ML estimates for known or invented materials (not simulated directly)

ML-DFT (r2SCAN) run on trigonal LaMgGaAl₂ in #162 finished: first (lowest) plasmon energy = 13.0 eV
ML-r2SCAN+rVV10 run on MgS (100) (Fm3̄m)/MgSc₂S₄ (100) (Fd3̄m) junction finished: minimum atom–atom distance between film and substrate = 2.46 Å
ML-r2SCAN+rVV10 run on monoclinic LiBiGe₂Se₆ in #15 finished: estimated band gap including spin-orbit coupling = 1.08 eV
ML-r2SCAN+rVV10 run on Cs2KBi2Cl9 in P321 finished: crystallographic density Dx = 3.71 g/cm³